# Values estimated by a neural network for possibly hypothetical materials (not first-principles results)

Task: estimate the ML-r2SCAN+rVV10 with HSE06 band edges result for Al(111) on top of Sr3SiO(100) (remark: this method failed a lab check).
Answer: n-SBH 0.79 eV